Machine-learning estimates, not calculations

* rock-salt MgO, Ti-on-Mg substitution and one P atom in place of a host Mg atom on neighbouring sites: ML-estimated HSE06 binding energy (positive if they attract) (P_Mg(0) + Ti_Mg(0) → P_Mg–Ti_Mg(0)) 1.17 eV
* bulk 2H-WSe2, Hf on W's site next to interstitial H: ML-HSE06 neutral binding energy 1.72 eV
* low quartz (SiO2), Ca on Si's site next to Se on O's site: surrogate HSE06 binding energy (positive if they attract) (Ca_Si(-2) + Se_O(0) → Ca_Si–Se_O(-2)) 0.62 eV
* baddeleyite-type HfO2, 1NN complex of Hf substituting for O with Mn at a site normally held by Hf: surrogate HSE06 binding energy (positive if they attract) (Fermi level at the conduction band's bottom) 0.8 eV
* zinc-blende InP, Mg at an In site beside Fe substituting for In: ML-estimated HSE06 binding energy (positive if they attract) (between neutral defects) 0.22 eV
* 4H-SiC, complex of a bismuth atom occupying a carbon site and a silicon atom occupying a carbon site: ML-predicted HSE06 complex binding energy, Bi_C(+2) + Si_C(+1) → Bi_C–Si_C(+3) 0.05 eV
* α-Al2O3, first-neighbour pair formed by As at a site normally held by O and the Si_Al substitutional defect: ML-estimated HSE06 binding energy with pair and constituents neutral 5.22 eV
* m-ZrO2, As-on-Zr substitution adjacent to the In-on-Zr substitution: ML-HSE06 binding energy (positive if they attract) (As_Zr(-3) + In_Zr(-1) → As_Zr–In_Zr(-4)) -0.28 eV